Machine-learning estimates, not calculations

With ML-r2SCAN+rVV10, we obtain for a cubic PdCu₃(100)/defect chalcopyrite ZnIn₂Se₄(001) stack (remark: this method failed a lab check: work of separation) a work of separation W_sep of 1.6 J m⁻².
Calculations on a cubic LaNi₂(110)/tetragonal ZrS(001) stack with ML-r2SCAN+rVV10 yield a work of separation W_sep of 1.6 J m⁻².
With ML-r2SCAN+rVV10, we obtain for a cubic SrCl₂(111)/tetragonal Th₂N₂Te(102) stack a work of separation W_sep of 0.4 J m⁻².
Calculations on a cubic YSb(100)/hexagonal V₂AlC(0001) stack with ML-r2SCAN+rVV10 yield a work of separation W_sep of 2.6 J m⁻².